Estimates for ideal, clean interfaces

formula, theory, remark, result
vanadium monoboride (111)/chromium(110) interface, surrogate r²SCAN+rVV10, "this method has passed no lab check, and failed one on pairs that react", interface separation energy 4.77 J/m2
hexagonal Ta₂AlC(0001)/orthorhombic germanium monosulfide (100), surrogate r²SCAN+rVV10, this method failed a lab check: work of separation, work of separation per unit area 2.83 J/m2
orthorhombic dinickel silicide (001)/tetragonal Ti₃Ge(110), surrogate r²SCAN+rVV10, -, work of separation per unit area 3.86 J/m2
body-centered cubic tantalum(100)/cubic Nb₃Pt(100), surrogate r²SCAN+rVV10, -, work of separation per unit area 4.62 J/m2
hcp erbium(0001)/CsCl-type VTc(100), surrogate r²SCAN+rVV10, -, work of separation per unit area 4.07 J/m2
tetragonal titanium diantimonide (112)/B2 thallium chloride (110), surrogate r²SCAN+rVV10, this method failed a lab check: work of separation, work of separation per unit area 0.83 J/m2
ζ-Fe2N-type divanadium carbide (010)/α-CaF₂(111), surrogate r²SCAN+rVV10, this method failed a lab check: work of separation, work of separation per unit area 1.27 J/m2
cubic thorium dioxide (110)/corundum-type chromia(01-12), surrogate r²SCAN+rVV10, -, work of separation per unit area 1.41 J/m2
cubic cesium tellurium chloride (111)/post-perovskite CaPtO₃(010), surrogate r²SCAN+rVV10, -, work of separation per unit area 1.12 J/m2
cubic FeCo(110)/trigonal germanium dioxide (10-11), surrogate r²SCAN+rVV10, this method failed a lab check: work of separation, work of separation per unit area 2.07 J/m2
B2 NdHg(110)/hexagonal tantalum diboride (10-12), surrogate r²SCAN+rVV10, -, work of separation per unit area 3.08 J/m2
cubic yttrium oxide (110)/cubic K₂Pt(110), surrogate r²SCAN+rVV10, -, work of separation per unit area 1.03 J/m2
CuAu-type NbIr(100)/cubic strontium titanate (100), surrogate r²SCAN+rVV10, this method failed a lab check: work of separation, work of separation per unit area 2.7 J/m2
cubic Ca₃BiN(110)/silica(100) [P4₁2₁2], surrogate r²SCAN+rVV10, -, work of separation per unit area 3.5 J/m2
L12 ThRh₃(111)/face-centered cubic aluminum(111), surrogate r²SCAN+rVV10, -, work of separation per unit area 4 J/m2
rhombohedral NaTmS₂(0001)/rhombohedral RbDyO₂(0001), surrogate r²SCAN+rVV10, -, work of separation per unit area 1.03 J/m2